Estimated by a model fitted to DFT

Compound; Symmetry; Case; Method; Remark; Result
β-Si3N4; -; nearest-neighbour pair of Si on the N sublattice and one Sn atom in place of a host Si atom; ML-predicted HSE06; shallow levels aren't counted; location of ε(-1/-3) above the valence band edge 4.99 eV
rutile SnO2; -; Ag_Sn-Fe_Sn pair; ML-estimated HSE06; -; charge-neutral pair binding energy 1.05 eV
diamond-cubic Ge; Fd-3m; first-neighbour pair formed by the Au-on-Ge substitution and the V_Ge defect; ML-predicted HSE06; -; neutral complex dissociation energy 0.66 eV
LaAlO3; R-3c; interstitial Fe atom carrying total charge +3, rhombohedral; ML-r2SCAN; -; rate-limiting migration barrier 2.06 eV
monoclinic HfO2; -; Fe_Hf-Na_Hf complex; ML-predicted HSE06; shallow levels aren't counted; thermodynamic -4/-5 level above the valence band 4.2 eV
ZnO; P63mc; +1 state of interstitial Nb atoms, wurtzite; ML-estimated r2SCAN; -; hopping barrier for long-range diffusion 1.01 eV
zinc-blende ZnSe; -; first-neighbour pair formed by O occupying one Se site and a vacancy on the Se sublattice; surrogate HSE06; -; binding energy (Fermi level at the conduction band's bottom) 0.33 eV
rhombohedral YOF; -; +2 state of mobile interstitial Fe; ML-estimated r2SCAN; -; rate-limiting migration barrier 2.21 eV
wurtzite GaN; -; Li on Ga's site next to interstitial Ga; estimated HSE06; -; neutral binding energy 7.82 eV
zinc-blende GaAs; F-43m; Li_Ga-V_Ga pair; estimated HSE06; -; complex binding energy with E_F at the conduction band's bottom -1.36 eV
wurtzite BeO; -; substitutional Li on the Be sublattice paired with a Na atom occupying a Be site; ML-predicted HSE06; shallow levels aren't counted; transition level above valence band (+1/0) 0.46 eV
Hf0.5Zr0.5O2 in hafnia's polar orthorhombic form, with Hf and Zr in alternate (001) planes; -; Ca_Hf-Ta_Hf complex; ML-estimated HSE06; -; binding energy (positive if they attract) (between neutral defects) 3.63 eV
2H-MoS2; -; Si on S's site next to Ta on Mo's site; ML-predicted HSE06; -; stabilization energy of the pair in Si_S(0) + Ta_Mo(-1) + h⁺ → Si_S–Ta_Mo(0) 0.23 eV
cubic Sc2O3; Ia-3; one Be atom in place of a host Sc atom with a single Sn atom replacing Sc as its nearest neighbour; ML-estimated HSE06; -; binding energy (positive if they attract) (Be_Sc(0) + Sn_Sc(+1) → Be_Sc–Sn_Sc(+1)) 0.22 eV
tetragonal SrTiO3; I4/mcm; Hf on Sr's site next to interstitial vanadium (V, which isn't a vacancy); estimated DFT-HSE06; -; binding energy (positive if they attract) (Hf_Sr(+2) + vanadium_i(+3) → Hf_Sr–vanadium_i(+5)) 0.25 eV
monoclinic ZrO2; P21/c; magnesium at a zirconium site next to a N_i interstitial; ML-estimated HSE06; shallow levels aren't counted; transition level above valence band (0/-1) 2.64 eV
rock-salt MgO; -; Nb atom occupying a Mg site paired with a Li atom at an interstitial site; estimated HSE06; -; pair binding energy (Nb_Mg(+3) + Li_i(+1) → Nb_Mg–Li_i(+4)) -1.21 eV
ceria (CeO2); -; N_i interstitial beside an extra, interstitial lithium atom; ML-estimated HSE06; -; stabilization energy of the pair in Li_i(+1) + N_i(+3) → Li_i–N_i(+4) 0.07 eV
hexagonal La2O3; P-3m1; C on O's site next to interstitial C; ML-HSE06; shallow levels aren't counted; thermodynamic charge transition level (+2/0) from the valence band 3.09 eV
tungstenite (WS2); P63/mmc; first-neighbour pair formed by a single Mn atom replacing W and Ti occupying one W site; ML-predicted HSE06; shallow levels aren't counted; 0/-1 ionization level above the VBM 0.27 eV
quartz-type GeO2; -; aluminum at a germanium site paired with calcium in place of one germanium atom; ML-predicted HSE06; -; fixed-charge binding energy (q = -2) 0 eV
Si-I; -; first-neighbour pair formed by the Au-on-Si substitution and Sn at a site normally held by Si; ML-HSE06; -; pair binding energy for a Fermi level at the valence band's top 0.29 eV
SnO; -; interstitial Mo atoms in charge state +1, tetragonal; ML-estimated HSE06; -; migration barrier 1.03 eV
InP; -; interstitial N atom, q = -3, zinc-blende; ML-predicted r2SCAN; -; diffusion barrier 1.6 eV